Estimated by a model fitted to DFT

Task: estimate the ML-predicted r2SCAN+rVV10 result for P4/mmm CoPt(001) on Fd-3m HfMo2(100).
Answer: ideal work of separation 5.26 J/m^2